ML estimates for possibly hypothetical materials (not calculations).

C16F15 (#2)
functional: ML-r2SCAN+rVV10
m_h*: 6.7 m_e

Pb5Se4Cl2 (#12)
functional: ML-r2SCAN+rVV10
m_h*: 0.33 m_e

CsH4F5 (#88)
functional: ML-r2SCAN meta-GGA
m_h*: 21.2 m_e

Ca2Sc2Si2Te4O17 (#2)
functional: ML-r2SCAN meta-GGA
m_h*: 3.8 m_e

Ra2RhTaO6 (#225)
functional: ML-r2SCAN meta-GGA
m_h*: 3.00 m_e

Hf4Hg4SbAs3H4O20 (Cm)
functional: ML-r2SCAN meta-GGA
m_h*: 3.9 m_e

SrCN2 (Pnnm)
functional: ML-r2SCAN meta-GGA
m_h*: 1.78 m_e

Ruddlesden-Popper BaLa2Fe2O7
functional: ML-r2SCAN+U
m_h*: 1.22 m_e